Values estimated by a neural network for real and hypothetical materials (not simulated directly).

Crystal & Symmetry & Method & Highest plasma frequency [eV] \\
\hline
orthorhombic Y8Ti5Mn6GeC5 & Immm & ML-DFT (r2SCAN) & 1.74 \\
hexagonal Sr3Ga2Te2Pd6Rh2 & P63mc & ML-DFT (r2SCAN) & 2.78 \\
tetragonal Fe4Si2Ni5Bi3 & I4/mcm & ML-DFT (r2SCAN) & 3.64 \\
hexagonal Zr4PN2S & P-6m2 & ML-DFT (r2SCAN) & 4.87 \\
orthorhombic Au5Sb & Cmmm & ML-DFT (r2SCAN) & 6.60 \\
monoclinic Ag3PdPt3 & Cm & ML-DFT (r2SCAN) & 5.23 \\
monoclinic NiPd5As4 & C2/m & ML-DFT (r2SCAN) & 4.84 \\
tetragonal Sc8NiIrPt10 & P4/mmm & ML-DFT (r2SCAN) & 4.74 \\
orthorhombic Ba2La2Ta10CoNi & Cmcm & ML-DFT (r2SCAN) & 3.43 \\
Sc2Mn2Ge2C & C2/m & ML-DFT (r2SCAN) & 3.09 \\
tetragonal Sr2ScAg3As4 & P-4m2 & ML-DFT (r2SCAN) & 4.86 \\
tetragonal SrSb4Zn & P4/mmm & ML-DFT (r2SCAN) & 6.59 \\
tetragonal Li4La2Mn2PdAu & P4mm & ML-DFT (r2SCAN) & 2.72 \\
orthorhombic AlW5 & Cmmm & ML-DFT (r2SCAN) & 4.88 \\
orthorhombic AgBi2 & Cmce & ML-DFT (r2SCAN) & 6.16 \\
Ho3Au4Sn4 & C2/m & ML-DFT (r2SCAN) & 3.63 \\